Machine-learning estimates, not calculations

wurtzite BeO, C_Be substitutional defect in the first coordination shell of an extra Li atom between lattice sites
functional: ML-estimated HSE06
binding energy of the -5 complex: 3.11 eV

β-Ga2O3, single O interstitial and the Ga interstitial on neighbouring sites
functional: surrogate HSE06
remark: shallow levels aren't counted
transition level above valence band (+3/+1): 1.72 eV

α-quartz SiO2, complex of copper at a silicon site and zinc substituting for silicon
functional: estimated HSE06
binding energy (positive if they attract) (Cu_Si(-2) + Zn_Si(-2) → Cu_Si–Zn_Si(-4)): -1.82 eV

AlAs, Ca_Al + V_Al complex carrying total charge -4, zinc-blende
functional: ML-r2SCAN
diffusion barrier: 2.18 eV

zinc-blende ZnSe, Ti on the Zn sublattice next to one Cr atom in an interstitial position
functional: ML-estimated HSE06
association energy for Ti_Zn(+1) + Cr_i(+1) → Ti_Zn–Cr_i(+2): -0.02 eV

silicon (Si), vanadium interstitial paired with a Sb substitutional
functional: ML-predicted HSE06 hybrid DFT
remark: shallow levels aren't counted
trap level E_t − E_v (+/2+): 0.63 eV

ceria (CeO2) (Fm-3m), O vacancy beside Re substituting for Ce
functional: ML-estimated HSE06
E_B (neutral): 0.72 eV

rhombohedral LaAlO3 (R-3c), nearest-neighbor pair of silicon substituting for aluminum and a P_Al substitution
functional: ML-predicted HSE06
remark: shallow levels aren't counted
0/-1 level relative to the VBM: 5.29 eV

ZrN (Fm-3m), Nb_N bound to a nearest-neighbour N vacancy, rock-salt
functional: ML-estimated r2SCAN
long-range migration barrier: 3.86 eV

3C-SiC, Bi_Si + V_Si complex carrying total charge -2
functional: surrogate r2SCAN
diffusion barrier: 3.64 eV

anatase TiO2 (I41/amd), nearest-neighbor pair of a Li atom at an interstitial site and substitutional Ga on the Ti sublattice
functional: ML-estimated HSE06
binding energy evaluated at the conduction band's bottom: 0.26 eV

bixbyite Sc2O3, B_Sc-Sb_Sc complex
functional: estimated HSE06
energy gain upon B_Sc(0) + Sb_Sc(0) → B_Sc–Sb_Sc(0): 0.73 eV

Si2N2O, Ga interstitial in the 0 charge state, orthorhombic
functional: ML-HSE06
migration enthalpy: 0.65 eV

wurtzite GaN (P63mc), nearest-neighbour configuration of W occupying one Ga site and Lu occupying one Ga site
functional: ML-estimated HSE06
binding energy of the +1 complex: 0.2 eV

crystalline InGaZnO4, with Ga and Zn ordered in rows, Li on Zn's site next to S on O's site
functional: surrogate HSE06
remark: shallow levels aren't counted
+4/+3 level relative to the VBM: 0.35 eV

ZnTe (F-43m), Al atom at an interstitial site carrying total charge +3, zinc-blende
functional: estimated r2SCAN
migration enthalpy: 1.05 eV

CaF2, -2 state of vacancy-assisted Cu on Ca sites (with V_Ca), fluorite-type
functional: ML-r2SCAN
migration enthalpy: 1.78 eV

C-type Y2O3, Ga on O's site next to Sr on Y's site
functional: ML-predicted HSE06
remark: shallow levels aren't counted
transition level for +4/+2 relative to the VBM: 2.08 eV

GaSb-I, nearest-neighbour configuration of a vacant Ga site and the Na interstitial
functional: ML-estimated HSE06
remark: shallow levels aren't counted
0/-1 level below the conduction band minimum: 0.72 eV

rutile SnO2, nearest-neighbour pair of the Sb_Sn substitutional defect and Zr substituting for Sn
functional: surrogate HSE06
reaction energy gain for Sb_Sn(+1) + Zr_Sn(0) → Sb_Sn–Zr_Sn(+1): 0.08 eV

C (Fd-3m), Se on the C sublattice in the first coordination shell of a single As atom replacing C
functional: ML-estimated HSE06
complex binding energy for total charge +1: -0.1 eV

2H-WSe2, complex of the C_W substitutional defect and one Li atom in an interstitial position at nearest-neighbour separation
functional: ML-HSE06
remark: shallow levels aren't counted
transition level above valence band (+1/0): 0.13 eV

monoclinic HfO2 (P21/c), extra, interstitial Cu atom next to a N_i interstitial
functional: ML-HSE06
binding energy of the neutral pair: 3.28 eV

bulk 2H-WS2, nearest-neighbor pair of a Li_i interstitial and Sr on the W site
functional: ML-estimated HSE06
binding energy (attraction positive) for Sr_W(-1) + Li_i(+1) → Sr_W–Li_i(0): 0.73 eV

zinc-blende GaAs (F-43m), complex of an extra, interstitial Cl atom and interstitial O
functional: ML-HSE06
complex binding energy for total charge -1: 0.46 eV

monoclinic ZrO2 (P21/c), Ba_Zr-Ti_Zr pair
functional: surrogate HSE06
binding energy associated with Ba_Zr(-2) + Ti_Zr(0) → Ba_Zr–Ti_Zr(-2): 0.68 eV

AlN (P63mc), Ti migration by the interstitial mechanism, wurtzite, charge +4
functional: surrogate HSE06
migration barrier: 2.07 eV

bixbyite In2O3, nearest-neighbor pair of an extra, interstitial Cr atom and substitutional Cl on the O sublattice
functional: ML-HSE06
remark: shallow levels aren't counted
thermodynamic charge transition level (+3/+2) from the valence band: 1.79 eV

Hf0.5Zr0.5O2 in hafnia's polar orthorhombic form, with Hf and Zr in alternate (001) planes, -2 state of diffusing Se interstitials
functional: estimated HSE06
kinetic barrier to long-range diffusion: 1.17 eV

hexagonal La2O3, substitutional C on the La site and the Na_i defect on neighbouring sites
functional: ML-estimated HSE06
binding energy (positive if they attract) (Fermi level at mid-gap): 0.6 eV

hafnon, HfSiO4, strontium atom occupying a hafnium site beside carbon replacing an oxygen atom
functional: ML-predicted HSE06
binding energy (positive if they attract) (C_O(+6) + Sr_Hf(-2) → C_O–Sr_Hf(+4)): 4.07 eV

antiferrodistortive SrTiO3, nearest-neighbor pair of a Na atom at an interstitial site and substitutional Se on the O sublattice
functional: ML-predicted HSE06
charge-conserving binding energy for Se_O(+2) + Na_i(+1) → Se_O–Na_i(+3): -0.01 eV